Properties predicted by machine learning for real and hypothetical materials (not calculations).

| Crystal | Symmetry | Case | Functional | Remark | Result |
|---|---|---|---|---|---|
| C8H14SrCl2N6O4 | P-1, No. 2 | - | ML-r2SCAN+rVV10 | - | estimated band gap 4.0 eV |
| Zr3Se7 | C2/m, No. 12 | substitutional gadolinium on the zirconium site (Gd_Zr) | ML-HSE06 | further charges may be stable; 4f levels left out | transition level above valence band (+1/0) 0.0 eV |
| Sr5Ni16Si8 | Cmmm, No. 65 | - | ML-r2SCAN | - | bulk modulus 106 GPa |
| Co2FeAl(100) (Fm-3m)/La2Si2O7(011) (P2_1/c) stack | - | - | ML-r2SCAN+rVV10 with HSE06 band edges | this method failed a lab check | electron barrier 3.0 eV |
| YZn3GaRu4 | P-6m2, No. 187 | - | ML-r2SCAN, from the Fermi surface | - | mean plasma frequency 3.8 eV |
| a-Ge$_{0.72}$Bi$_{0.17}$Si$_{0.11}$O$_{1.92}$ | - | - | ML-r2SCAN | a learned potential made the glass | static dielectric constant 8 |
| Si3N4(10-10) (P31c)/Al2O3(100) (C2/m) | - | - | ML-r2SCAN+rVV10 with HSE06 band edges | - | valence offset (film less substrate) 1.8 eV |
| SrLu2O4 | Fd-3m, No. 227 | - | ML-r2SCAN | - | bulk modulus 126 GPa |
| Pt(110)/ML WSi2N4 contact | - | - | ML-r2SCAN+rVV10 | - | unrelaxed work of separation 0.7 J/m² |
| Ru2Si deposited on Ge(001) | - | - | ML-r2SCAN with HSE06 band edges | this method failed a lab check | electron barrier 0.6 eV |
| amorphous HfO2 covered by largely disordered BeTi | - | - | ML-r2SCAN | a learned potential made the glass; this method failed a lab check | effective work function 3.6 eV |
| amorphous Si68Y32 oxide | - | - | ML-r2SCAN | a learned potential made the glass | formation energy -3.2 eV/atom |